Machine-learning estimates, not calculations

Within ML-predicted r2SCAN+rVV10, a NbPd$_{3}$(112)/NdHg(111) junction is found to have a work per unit area to separate the interface into two free surfaces of 2.9 J m⁻². a Mg$_{2}$Si(110)/ZnSnSb$_{2}$(110) junction was studied in ML-predicted r2SCAN+rVV10, where its work per unit area to separate the interface into two free surfaces equals 1.5 J m⁻². the Ti-terminated Ti$_{2}$AlC(0001)/Au(001) interface was studied in ML-predicted r2SCAN+rVV10 (remark: this method has passed no lab check, and failed one on pairs that react), where its reversible work per unit area to separate the interface into two free surfaces equals 4.4 J m⁻². Within ML-predicted r2SCAN+rVV10, a NbSi$_{2}$(0001)/Pb(111) junction is found to have a work per unit area to separate the interface into two free surfaces of 1.7 J m⁻².